ML-r²SCAN with HSE06 band edges gives the point defect P_{Ge} in Ge5Si11 [P1] (remark: further charges may be stable) a transition level ε(+/0) measured from the VBM of 1.03 eV.
ML-r²SCAN+rVV10 with HSE06 band edges predicts that Pd(001) in contact with SrHfO3(001) (orthorhombic perovskite structure) has an E_c − E_F at the interface of 2.69 eV.
ML-r²SCAN+rVV10 gives non-crystalline Al17.9Hf12.4Zr8.5O45.9N15.3 (remark: a learned potential made the glass) a ρ of 6.17 g cm⁻³.
ML-r²SCAN predicts that the (102) surface plane of ZnSr4S5 [I-4] has a surface energy of 0.50 J/m^2.